Estimated by a model fitted to DFT

estimated r2SCAN+rVV10 gives the rhombohedral Pt₂Te₃(0001)/tetragonal VNi₃(001) interface a work of separation of 2.12 J/m². estimated r2SCAN+rVV10 predicts that the hexagonal Mg(101̄1)/C15 NdMg₂(111) interface has a work of separation of 1.64 J/m².